Estimates, from a fitted model

For each compound: ML-estimated E_g [eV]; ML-estimated heat conductivity [W/(m K)]; ML-estimated formation energy [eV/at.]
K3Mn2Fe3Te8 | 0.50 1.1 -0.58
Tl2BiP2O7 | 3.38 1.1 -1.91
Eu2P2S5 | 2.05 1.5 -1.32
TaBi3O7 | 2.74 1.0 -1.85
K2NaTbCl6 | 6.38 1.0 -2.42
ZnLiTaO4 | 4.31 2.6 -2.62
CuTcCl6 | 1.50 1.5 -0.82
P-1 TlH2C3S0.46O0.54 | 2.57 1.6 -0.01